{"compound": "Mg₁₂La", "space_group": "I4/mmm, No. 139", "method": "ML-DFT (r2SCAN)", "interband ε2 averaged over 800–2500 nm": 61.7}
{"compound": "Ga₁₁NiCa", "space_group": "C2/m, No. 12", "method": "ML-DFT (r2SCAN)", "interband ε2 averaged over 800–2500 nm": 87.5}
{"compound": "Rb4Zn4AgF15", "space_group": "Im-3m", "method": "ML-DFT (r2SCAN)", "interband ε2 averaged over 800–2500 nm": 3.3}
{"compound": "ordered La₃OsTe₀.₅Se₁.₅", "space_group": "C2/m, No. 12", "method": "ML-r2SCAN+rVV10", "interband ε2 averaged over 800–2500 nm": 9.8}
{"compound": "AuSrAs", "space_group": "Pnma, No. 62", "method": "ML-DFT (r2SCAN)", "interband ε2 averaged over 800–2500 nm": 9.2}
{"compound": "Al2PdZn16", "space_group": "R3m", "method": "ML-DFT (r2SCAN)", "interband ε2 averaged over 800–2500 nm": 75.6}
{"compound": "AuNaTe", "space_group": "P6₃/mmc, No. 194", "method": "ML-r2SCAN+rVV10", "interband ε2 averaged over 800–2500 nm": 7.4}
{"compound": "Al₅Rh₃Ca₂", "space_group": "Cmmm, No. 65", "method": "ML-DFT (r2SCAN)", "interband ε2 averaged over 800–2500 nm": 43.5}
{"compound": "TmPd2Sb", "space_group": "Pnma", "method": "ML-DFT (r2SCAN)", "interband ε2 averaged over 800–2500 nm": 22.9}
{"compound": "ZnRuCoV", "space_group": "F4̄3m, No. 216", "method": "ML-DFT (r2SCAN)", "interband ε2 averaged over 800–2500 nm": 42.1}
{"compound": "Zr₃S₄", "space_group": "Cmmm, No. 65", "method": "ML-DFT (r2SCAN)", "interband ε2 averaged over 800–2500 nm": 19.2}
{"compound": "HgAu", "space_group": "Pm3̄m, No. 221", "method": "ML-DFT (r2SCAN)", "interband ε2 averaged over 800–2500 nm": 7.3}
{"compound": "BaPd2Mg5", "space_group": "Immm", "method": "ML-DFT (r2SCAN)", "interband ε2 averaged over 800–2500 nm": 39.5}
{"compound": "LaCa2AuN", "space_group": "P4/mmm", "method": "ML-r2SCAN+rVV10", "interband ε2 averaged over 800–2500 nm": 14.1}
{"compound": "Ga₉Zn₂Fe₃", "space_group": "Immm, No. 71", "method": "ML-DFT (r2SCAN)", "interband ε2 averaged over 800–2500 nm": 38.9}
{"compound": "BaYb2Nd8Sb2Se10", "space_group": "P-1", "method": "ML-r2SCAN+rVV10", "interband ε2 averaged over 800–2500 nm": 9.8}
{"compound": "Mg₃CuO₈", "space_group": "R3̄m, No. 166", "method": "ML-r2SCAN+U+rVV10", "interband ε2 averaged over 800–2500 nm": 5.0}
{"compound": "Pb₃AlHf₅", "space_group": "P31m, No. 157", "method": "ML-DFT (r2SCAN)", "interband ε2 averaged over 800–2500 nm": 26.7}
{"compound": "W₂Rh₂CoCrNb₂", "space_group": "P3m1, No. 156", "method": "ML-DFT (r2SCAN)", "interband ε2 averaged over 800–2500 nm": 56.1}
{"compound": "IrCr₄V₅", "space_group": "P4/mmm, No. 123", "method": "ML-DFT (r2SCAN)", "interband ε2 averaged over 800–2500 nm": 34.7}
{"compound": "In₃Zn₄Sr₂N", "space_group": "P4̄m2, No. 115", "method": "ML-DFT (r2SCAN)", "interband ε2 averaged over 800–2500 nm": 25.6}
{"compound": "AuPt₆Ga₃Zn₇Sc₃Zr₁₂", "space_group": "P2₁/c, No. 14", "method": "ML-DFT (r2SCAN)", "interband ε2 averaged over 800–2500 nm": 37.8}
{"compound": "HfMnRh2", "space_group": "Fm-3m", "method": "ML-DFT (r2SCAN)", "interband ε2 averaged over 800–2500 nm": 38.0}
{"compound": "GaSn₂La", "space_group": "P4/mmm, No. 123", "method": "ML-DFT (r2SCAN)", "interband ε2 averaged over 800–2500 nm": 57.9}
{"compound": "Zn₂Ba₃Ge", "space_group": "P4/mmm, No. 123", "method": "ML-DFT (r2SCAN)", "interband ε2 averaged over 800–2500 nm": 29.3}
{"compound": "GaNi₈La₃", "space_group": "R3m, No. 160", "method": "ML-DFT (r2SCAN)", "interband ε2 averaged over 800–2500 nm": 43.2}
{"compound": "W₃Re₁₅Ta₂Zr₆Hf₄", "space_group": "R3̄m, No. 166", "method": "ML-DFT (r2SCAN)", "interband ε2 averaged over 800–2500 nm": 42.9}
{"compound": "Os₅ZnTa₆", "space_group": "Immm, No. 71", "method": "ML-DFT (r2SCAN)", "interband ε2 averaged over 800–2500 nm": 36.7}
{"compound": "Fe₆Cr₂Sc₅Y₃", "space_group": "P6₃/mmc, No. 194", "method": "ML-DFT (r2SCAN)", "interband ε2 averaged over 800–2500 nm": 36.9}
{"compound": "Ru₃LuB₂", "space_group": "P6/mmm, No. 191", "method": "ML-DFT (r2SCAN)", "interband ε2 averaged over 800–2500 nm": 44.0}
{"compound": "RhMg₂NdBa", "space_group": "P4/mmm, No. 123", "method": "ML-DFT (r2SCAN)", "interband ε2 averaged over 800–2500 nm": 18.4}
{"compound": "ScIrZnGe2", "space_group": "I-4m2", "method": "ML-DFT (r2SCAN)", "interband ε2 averaged over 800–2500 nm": 32.9}